## CuAl2 on AlN(0001)
ML-r2SCAN with HSE06 band edges results
remark: this method failed a lab check
electron barrier: 2.48 eV

## Mn₃Ga₃Cu₂Pd₅N₅ (space group P6₃/mcm)
ML-r²SCAN results
estimated band gap: 0.00 eV

## RbLaSe₂ (space group R-3m), (10-14) surface
ML-r2SCAN+rVV10 results
surface energy: 0.43 J/m2

## BiAuW₂O₈ (space group C2/m)
ML-r2SCAN+rVV10 results
formation energy: -1.83 eV/atom

## Sr₃Si₂As₄ (space group C2/c), C incorporated on the As sublattice
ML-DD-RSH-CAM results
remark: further charges may be stable
transition level above valence band (+1/0): 0.11 eV

## HfC₂O (space group P2₁/m), carriers: electrons
ML-HSE06 with spin-orbit coupling where it matters, over all directions results
mean electron effective mass: 0.58 m_e

## As in the Cu matrix (T = 650 K)
ML-r²SCAN results
free energy of segregation to grain boundaries: -0.60 eV

## SrTl2(P2O7)2 (space group P-1)
ML-r²SCAN results
hole mass: 4.7 m_e

## Bi₂Se (space group P-3m1), (0001) surface
ML-r2SCAN+rVV10 results
work function: 4.95 eV

## Ho3Ni13B2 (space group P6/mmm), B and Ni on each other's sites, charge: 0
ML-r²SCAN results
energy to exchange two nearby atoms: 1.81 eV

## MgWO₄ (010)/Nb (110) interface
ML-r2SCAN+rVV10 with HSE06 band edges results
electron barrier: 0.51 eV

## AlGaSb₂ (110)/BaSi interface
ML-r2SCAN with HSE06 band edges results
remark: this method failed a lab check
electron barrier: 0.38 eV